Surrogate-model predictions for materials that may not exist (not first-principles results)

We ran ML-r2SCAN on the (133) surface plane of Ta$_{3}$GeSi$_{5}$ (space group Cmcm, #63) and found that its surface formation energy is 1.8 J/m². We ran ML-r2SCAN on the (011) surface of Ag3Sb2H (space group Imm2) and found that its surface formation energy is 0.3 J/m². We ran ML-r2SCAN+rVV10 on the (01$\bar{1}$2) surface plane of Pd$_{3}$Sc$_{2}$Se$_{2}$ (space group R$\bar{3}$m, #166) and found that its surface formation energy is 0.9 J/m². When the (001) surface plane of Fe$_{2}$Rh$_{5}$Pt$_{5}$ (space group C2/m, #12) is calculated with ML-r2SCAN, the surface formation energy is 2.2 J/m². We ran ML-r2SCAN on the (010) surface of Rb4TaNb3O8H8 (space group P2/c) and found that its surface formation energy is 0.2 J/m². When the (010) surface plane of Cu$_{2}$TaN$_{3}$ (space group Cmc2$_{1}$, #36) is calculated with ML-r2SCAN+rVV10, the surface formation energy is 1.3 J/m². We ran ML-r2SCAN+rVV10 on the (001) surface plane of bismuth arsenate (space group P2$_{1}$/m, #11) and found that its surface formation energy is 0.6 J/m². We ran ML-r2SCAN on the (110) surface plane of Cu$_{2}$P (space group P4/nmm, #129) and found that its surface formation energy is 0.7 J/m². When the (001) surface plane of DyGa (space group Cmcm, #63) is calculated with ML-r2SCAN, the surface formation energy is 1.3 J/m². We ran ML-r2SCAN+rVV10 on the (10$\bar{1}$7) surface plane of Ag$_{3}$Sb$_{4}$S$_{8}$ (space group R$\bar{3}$m, #166) and found that its surface formation energy is 0.4 J/m². We ran ML-r2SCAN on the (310) surface plane of Zn$_{3}$Te$_{2}$S (space group Cmc2$_{1}$, #36) and found that its surface formation energy is 0.3 J/m². When the (112) surface plane of Ti$_{2}$CuAuSi$_{2}$ (space group Immm, #71) is calculated with ML-r2SCAN, the surface formation energy is 1.5 J/m². When the (310) surface of NpIn3 (space group Pm-3m) is calculated with ML-r2SCAN+rVV10, the surface formation energy is 1.2 J/m². We ran ML-r2SCAN on the (110) surface plane of TiNi$_{3}$ (space group P4/nmm, #129) and found that its surface formation energy is 2.6 J/m². When the (010) surface plane of NbV$_{14}$W (space group Cmmm, #65) is calculated with ML-r2SCAN, the surface formation energy is 2.5 J/m². We ran ML-r2SCAN on the (100) surface of CdZnGe2N4 (space group I-4) and found that its surface formation energy is 2.1 J/m². We ran ML-r2SCAN on the (102) surface of HfWRe2C6 (space group C2221) and found that its surface formation energy is 2.7 J/m². When the (101) surface plane of ZrAg$_{2}$Ge$_{2}$ (space group I4/mmm, #139) is calculated with ML-r2SCAN, the surface formation energy is 0.9 J/m². We ran ML-r2SCAN on the (10$\bar{1}$3) surface plane of BaPd$_{2}$As (space group P6$_{3}$/mmc, #194) and found that its surface formation energy is 0.8 J/m². When the (10-11) surface of GdNb3PdB (space group P-6m2) is calculated with ML-r2SCAN, the surface formation energy is 2.0 J/m². We ran ML-r2SCAN on the (100) surface of Sr3Ca3Sc4Ga9Si9 (space group Immm) and found that its surface formation energy is 0.9 J/m². When the (100) surface plane of Zr$_{8}$C (space group Fm$\bar{3}$m, #225) is calculated with ML-r2SCAN, the surface formation energy is 1.6 J/m². We ran ML-r2SCAN+rVV10 on the (01$\bar{1}$1) surface plane of Li$_{3}$YSb$_{2}$ (space group P$\bar{3}$m1, #164) and found that its surface formation energy is 0.7 J/m². We ran ML-r2SCAN on the (0001) surface plane of Sc$_{7}$As$_{3}$Te$_{6}$ (space group P$\bar{3}$1m, #162) and found that its surface formation energy is 0.2 J/m².